Output of a DFT surrogate for real and hypothetical materials.

We ran ML-r2SCAN meta-GGA on Al2GeO (space group Pna21) and found that its Eb (hole polaron) is 26.0 meV. We ran ML-r2SCAN meta-GGA on monoclinic Cu3Ra2S6Ti (space group C2/c, no. 15) and found that its Eb (hole polaron) is 56 meV. When tetragonal BrMgNa2Sb (space group P4/nmm, no. 129) is calculated with ML-r2SCAN meta-GGA, the Eb (hole polaron) is 56 meV. We ran ML-r2SCAN meta-GGA on tetragonal BeMgP4Si2 (space group I-4, no. 82) and found that its Eb (hole polaron) is 16.4 meV.